A fitted model's guesses for real and hypothetical materials (not first-principles results)

With ML-DFT (r2SCAN), we obtain for CaNi4S5 [R-3m] a bulk modulus of 89 GPa.

With ML-DFT (r2SCAN), we obtain for GdYO2Se [#107] a bulk modulus of 91 GPa.

With ML-DFT (r2SCAN), we obtain for CaMgCd6 [P-6m2] a bulk modulus of 50 GPa.

With ML-DFT (r2SCAN), we obtain for Co2Ge [#174] a bulk modulus of 175 GPa.

With ML-DFT (r2SCAN), we obtain for LiYNi2Ge2 [#164] a bulk modulus of 104 GPa.

Calculations on Sc2SiO5 [#14] with ML-DFT (r2SCAN) yield a bulk modulus of 151 GPa.

With ML-DFT (r2SCAN), we obtain for Co6GaSb [#123] a bulk modulus of 174 GPa.

With ML-r²SCAN+U, we obtain for Ni4BiSb4As3O16 [#2] a bulk modulus of 42 GPa.

With ML-DFT (r2SCAN), we obtain for La4C3NF4 [#48] a bulk modulus of 91 GPa.

With ML-DFT (r2SCAN), we obtain for TiNbGeC [#187] a bulk modulus of 185 GPa.

Calculations on Al12GaSb13 [#42] with ML-r²SCAN+rVV10 yield a bulk modulus of 57 GPa.

Calculations on Co5Re5Pt3Rh3 [#12] with ML-DFT (r2SCAN) yield a bulk modulus of 286 GPa.